All values below are estimates from a machine-learned model of what the named method would give, not calculations or measurements. Some random noise has been added.

Density functional theory with ML-estimated r2SCAN puts the segregation energy per atom (most stable interface position minus a position inside the semiconductor) for Pt at an interstitial site placed at the Ti3Cu4-on-Ge(001) interface (remark: an idealized interface) at -3.21 eV.
ML-estimated HSE06 puts the defect-pair binding energy for interstitial Ta directly beside Mn substituting for In in In2O3 (Ia-3) (remark: all defects neutral) at about 3.0 eV.
Method: ML-estimated r2SCAN; property: best-site segregation energy; structure: Te at a site normally held by Si at the interface that Si(001) forms with MgIn (remark: an idealized interface); value: -1.56 eV.
[ML-estimated r2SCAN+rVV10] The relaxed adhesion energy (work per area to split the interface, minimized over which surface keeps the impurity) for CuZn(110) bonded to rock salt-type ZrN(001) with 2.1 atoms of Cl per square nanometre in between (remark: this method has passed no lab check, and failed one on pairs that react) is 0.9 J/m2.
For reference, the ML-estimated HSE06 pair binding strength (energy by which the neutral pair lies below its separate neutral constituents) for substitutional O on the Si site and a single Fe interstitial on neighbouring sites in Si (Fd-3m) is 1.7 eV.
This section concerns N on a host lattice site at the boundary between Ge(111) and a film of Na (remark: an idealized interface), whose dopant segregation energy (positive if the dopant prefers the semiconductor interior to every interface site) in ML-estimated r2SCAN is -1.9 eV.
Note on Cu3Au(111) on MgO(001) (rock salt structure) with 9.8e14 Ti atoms per square centimetre where the two meet (remark: not checked against measurements): interfacial work of separation with ML-estimated r2SCAN is 1.8 J/m².
The table lists the ML-estimated HSE06 pair binding energy (neutral charge states, negative if unbound) for an extra Mn atom between lattice sites with Ta at an interstitial site as its nearest neighbour in ZnSe as about 2.39 eV.
For reference, the ML-estimated r2SCAN+rVV10 relaxed work of separation for the Pb(001)/N-ended Ti3AlN(001) (antiperovskite structure) stack with 1.3e15 B atoms per square centimetre between the layers (remark: this method has passed no lab check, and failed one on pairs that react) is 1.47 J/m2.
Our ML-estimated HSE06 estimate of the pairing energy (isolated neutral defects minus neutral pair, positive if bound) for Ge (Fd-3m) in which a vacancy has captured an interstitial vanadium atom is 3.0 eV.
With exchange and correlation described by ML-estimated r2SCAN, the segregation energy per dopant atom for an extra Sc atom between lattice sites at the plane of contact between PtZn and Si(001) (remark: an idealized interface) is -2.1 eV.
The ML-estimated r2SCAN value of the relaxed separation work for the Pd(111)-on-HfO2(101) (tetragonal zirconia structure) interface carrying 4.5e14 Zr atoms per square centimetre (remark: not checked against measurements) is about 1.2 J/m².
Our ML-estimated r2SCAN estimate of the work of separation for the Cu(111)/B-ended aluminium diboride-type TaB2(0001) stack with 8.1 atoms of B per square nanometre between the layers (remark: not checked against measurements) is 1.6 J/m2.
Note on a single Cu interstitial as a nearest neighbour of Te on the O sublattice in In2O3 (Ia-3): binding energy (drop in energy from two distant neutral defects to one neutral pair) with ML-estimated HSE06 is 0.1 eV.
The ML-estimated HSE06 binding energy (separated minus paired, all defects neutral) for Sn at a site normally held by Hf in the first coordination shell of Br at a site normally held by O in HfO2 (P21/c) is 1.5 eV.
